# Output of a DFT surrogate for real and hypothetical materials (not first-principles results)

At the ML-r2SCAN with HSE06 band edges level, the Pd₅In₃/InAlAs₂ (110) interface (remark: this method failed a lab check) shows a barrier height ΦBn of 0.60 eV. According to ML-r2SCAN with HSE06 band edges, the Hf/GaN (0001̄) interface (remark: this method failed a lab check) has a barrier height ΦBn of 0.33 eV. According to ML-r2SCAN with HSE06 band edges, the OsO₂/α-Ga₂O₃ (0001) interface (remark: this method failed a lab check) has a barrier height ΦBn of 2.40 eV. At the ML-r2SCAN with HSE06 band edges level, the YAg/β-Ga₂O₃ (010) interface (remark: this method failed a lab check) shows a barrier height ΦBn of 0.07 eV. At the ML-r2SCAN with HSE06 band edges level, the NbH₂/diamond (001) interface (remark: this method failed a lab check) shows a barrier height ΦBn of 4.18 eV. At the ML-r2SCAN with HSE06 band edges level, the Ta₃Au/InAlP₂ (001) interface (remark: this method failed a lab check) shows a barrier height ΦBn of 1.04 eV. According to ML-r2SCAN with HSE06 band edges, the PdSn/6H-SiC (0001) interface (remark: this method failed a lab check) has a barrier height ΦBn of 1.29 eV. At the ML-r2SCAN with HSE06 band edges level, Cu2As on BeTe(110) (remark: this method failed a lab check) shows a barrier height ΦBn of 1.84 eV. At the ML-r2SCAN with HSE06 band edges level, the TaRh₃/AlN (101̄0) interface (remark: this method failed a lab check) shows a barrier height ΦBn of 2.93 eV. According to ML-r2SCAN with HSE06 band edges, the Zr₂Pd/InGaP₂ (001) interface (remark: this method failed a lab check) has a barrier height ΦBn of 0.68 eV. At the ML-r2SCAN with HSE06 band edges level, Pd2Si on InP(110) (remark: this method failed a lab check) shows a barrier height ΦBn of 0.36 eV. According to ML-r2SCAN with HSE06 band edges, the CuGa₂/GaN (0001̄) interface (remark: this method failed a lab check) has a barrier height ΦBn of 0.68 eV.